# Properties predicted by machine learning for known or invented materials

[ML-r2SCAN+D3] Si₀.₀₈As₀.₃₂Sb₀.₀₈Se₀.₅₂ glass (remark: a learned potential made the glass): predicted gap without tail states = 1.74 eV
[ML-r2SCAN meta-GGA] Ag₂TiSeS₂ (space group C2/m, #12): hole mass = 0.65 m_e
[ML-r2SCANh] Ca₄Ta₂Ti₂O₁₃ (space group Pmm2, #25) (remark: without LO-TO splitting): highest zone-center phonon frequency = 893 cm-1
[ML-r2SCAN+rVV10 with HSE06 band edges] CaO(100)/FeSe₂(010), fit 2: valence offset (film less substrate) = -0.19 eV
[ML-HSE06 hybrid DFT] La₀.₄₁Si₀.₃₆Al₀.₂₃O₁.₆₈ glass (remark: a learned potential made the glass): predicted gap with tail states = 5.61 eV
[ML-HSE06 hybrid DFT] BeFe3Ge2B2 (space group Pmm2): predicted band gap = 0.00 eV
[ML-r2SCAN+rVV10] (11-1)-oriented Rb₈SiTe₈S₁₂ surface (space group P1, #1): ionization energy = 4.44 eV
[ML-r2SCANh] Hg₂OsO₄ (space group C2/c, #15) (remark: without LO-TO splitting): highest zone-center phonon frequency = 828 cm-1